Q: What does ML-r2SCAN+rVV10 with HSE06 band edges give for AlAs (100) grown on WSe$_2$ (0001)?
A: The conduction band discontinuity ΔE$_c$ (positive if higher in AlAs) is 0.75 eV.

Q: What does ML-r2SCAN+rVV10 with HSE06 band edges give for R-3 CaSnO3(10-14) on R-3m CaCN2(01-12)?
A: The conduction band discontinuity ΔE$_c$ (positive if higher in CaSnO$_3$) is -1.66 eV.